Machine-learning estimates, not calculations

We ran estimated HSE06 on Ca on Si's site next to interstitial Cr in 3C-SiC and found that its E_B (neutral) is 3.97 eV. We ran estimated HSE06 on interstitial Cu next to interstitial N in monoclinic HfO2 and found that its pair binding energy for a Fermi level at the conduction band's bottom is 0.13 eV. We ran estimated HSE06 on an interstitial K atom adjacent to one Be atom in place of a host Y atom in bixbyite Y2O3 and found that its energy lowering upon pairing, Be_Y(-1) + K_i(-1) → Be_Y–K_i(-2) is 1.08 eV. When the Sc_Ge-N_i complex in rutile GeO2 [P42/mnm] is calculated with estimated HSE06, the complex binding energy for total charge +2 is 1.6 eV. We ran ML-estimated HSE06 on gallium at a tellurium site paired with a zinc vacancy in zinc-blende ZnTe and found that its E_B (neutral) is 1.16 eV. When Cl occupying one O site in the first coordination shell of Se substituting for O in rutile TiO2 is calculated with ML-HSE06, the association energy for Cl_O(+1) + Se_O(+2) → Cl_O–Se_O(+3) is 0.16 eV. We ran surrogate HSE06 on a single K atom replacing Ga and Ta on the Ga sublattice side by side in wurtzite GaN [P63mc] and found that its fixed-charge binding energy (q = +1) is 1.38 eV. When the Ga_N-Zn_Al complex in wurtzite AlN is calculated with ML-predicted HSE06, the energy lowering upon pairing, Ga_N(-1) + Zn_Al(-1) → Ga_N–Zn_Al(-2) is -0.21 eV. When a complex of substitutional niobium on the gallium sublattice and niobium at a gallium site in zinc-blende GaAs [F-43m] is calculated with ML-predicted HSE06, the fixed-charge binding energy for Nb_Ga(+1) + Nb_Ga(+1) → Nb_Ga–Nb_Ga(+2) is 0.12 eV. We ran ML-HSE06 on an interstitial Ge atom next to the Cr_i defect in zinc-blende SiGe (an ordered alloy) and found that its pair binding energy at total charge 0 is 1.08 eV. When a complex of substitutional silver on the silicon sublattice and carbon at a silicon site in α-quartz SiO2 is calculated with ML-estimated HSE06, the binding energy (positive if they attract) (Ag_Si(-1) + C_Si(0) → Ag_Si–C_Si(-1)) is 1.4 eV. We ran ML-HSE06 on the Na_i defect directly beside one Br atom in place of a host O atom in HfZrO4 [Pc] (an ordered alloy) and found that its complex binding energy, Br_O(+3) + Na_i(+1) → Br_O–Na_i(+4) is -0.24 eV. When a single Fe atom replacing In as a nearest neighbour of P at a site normally held by In in InGaZnO4 [P2/m] (an ordered alloy) is calculated with ML-predicted HSE06, the binding energy of the +2 complex is 0.16 eV. We ran ML-estimated HSE06 on a complex of a F_i interstitial and an O_i interstitial in c-In2O3 and found that its defect-pair binding energy for F_i(-1) + O_i(0) → F_i–O_i(-1) is 0.24 eV. When Hf on Sc's site next to W on Sc's site in bixbyite Sc2O3 is calculated with ML-estimated HSE06, the binding energy (positive if they attract) (Hf_Sc(+1) + W_Sc(0) → Hf_Sc–W_Sc(+1)) is 0.17 eV. We ran estimated HSE06 on an extra Li atom between lattice sites and F substituting for N on neighbouring sites in cubic BN and found that its binding energy of the complex formed via F_N(+2) + Li_i(+1) → F_N–Li_i(+3) is -1.56 eV. When Pd on Si's site next to Zn on Si's site in Si-I is calculated with estimated HSE06, the complex binding energy, Pd_Si(0) + Zn_Si(-1) → Pd_Si–Zn_Si(-1) is 1.36 eV. When a single Cl atom replacing O directly beside the Mn interstitial in monoclinic ZrO2 is calculated with surrogate HSE06, the pair binding energy (Cl_O(0) + Mn_i(-1) → Cl_O–Mn_i(-1)) is 0.42 eV. We ran surrogate HSE06 on Cl on O's site next to P on O's site in α-Al2O3 and found that its binding energy associated with Cl_O(+1) + P_O(-1) → Cl_O–P_O(0) is 0.87 eV. We ran ML-estimated HSE06 on the Na_Cu substitutional defect paired with Hf at a site normally held by Cu at nearest-neighbour distance in cuprite Cu2O and found that its binding energy for E_F pinned at the conduction band's bottom is 0.11 eV. We ran surrogate HSE06 on the Cu_i-K_i pair in wurtzite ZnO [P63mc] and found that its charge-conserving binding energy for Cu_i(+1) + K_i(+1) → Cu_i–K_i(+2) is -0.28 eV. We ran ML-predicted HSE06 on the Ge_C-K_i pair in C [Fd-3m] and found that its reaction energy gain for Ge_C(0) + K_i(+1) → Ge_C–K_i(+1) is -0.18 eV. We ran ML-HSE06 on substitutional Cu on the Hf sublattice next to substitutional Se on the O sublattice in hafnon, HfSiO4 and found that its binding energy for E_F pinned at mid-gap is 1.32 eV. When La on the Si site paired with the O vacancy in orthorhombic Si2N2O is calculated with ML-HSE06, the binding energy of the complex formed via La_Si(-1) + v_O(0) → La_Si–v_O(-1) is 1.5 eV.